{"compound": "rhombohedral ScBiSr2O6", "space_group": "R-3", "method": "ML-r²SCAN", "predicted smallest same-k valence-to-conduction gap with SOC [eV]": 2.90}
{"compound": "rhombohedral ZnFe8As3Te4", "space_group": "R-3m", "method": "ML-r2SCAN+rVV10", "best-axis ρλ [×10⁻¹⁶ Ω m²]": 26.5}
{"compound": "La6Zn2Cd5S16", "space_group": "Cmc21", "method": "ML-r2SCAN shifted to the HSE06 gap", "optical anisotropy Δn in the long-wavelength limit": 0.0226}
{"compound": "Ta4MoIr5", "space_group": "P4/mmm", "method": "ML-r²SCAN", "interband imaginary permittivity ε″ at 5 eV": 14.3}
{"compound": "monoclinic ThAu2ZnSe4", "space_group": "C2/c", "method": "ML-HSE06", "predicted smallest direct gap [eV]": 2.08}
{"compound": "tetragonal AlPd2W", "space_group": "P4/mmm", "method": "ML-r²SCAN", "interband imaginary permittivity ε″ at 0.5 eV": 43.8}
{"compound": "AlTe2I2", "space_group": "P-6m2", "system": "at 300 K", "method": "ML-r²SCAN", "median mean free path of heat-carrying phonons [nm]": 11.9}
{"compound": "silver zinc tin sulfide (001) (I-42m)/palladium(100) (Fm-3m) interface", "method": "ML-r2SCAN+rVV10", "shortest nearest-neighbour distance across the interface [Å]": 2.36}
{"compound": "orthorhombic HfCr3Cu2S8", "space_group": "Pmna", "system": "neutral Cr monovacancy (V_Cr), chromium-rich environment", "method": "ML-r²SCAN", "defect formation energy without geometry optimisation [eV]": 5.7}
{"compound": "tetragonal La2CuGeWO9", "space_group": "P4/nmm", "method": "ML-r²SCAN", "Fröhlich coupling constant α for electrons": 4.8}
{"compound": "Na12Y3ErCl6F18", "space_group": "Cc", "method": "ML-r2SCAN+rVV10 and r2SCAN", "Fröhlich coupling constant α for holes": 18.8}
{"compound": "Hf2Mg2Zn4Ir7Pt", "space_group": "P4/mmm", "method": "ML-r²SCAN", "E_coh per atom [eV/atom]": 5.47}